Machine-learning estimates, not calculations

surrogate HSE06 run on wurtzite AlN, Sn substituting for Al beside B replacing an Al atom finished: binding energy (positive if they attract) (B_Al(+1) + Sn_Al(+1) → B_Al–Sn_Al(+2)) = -0.33 eV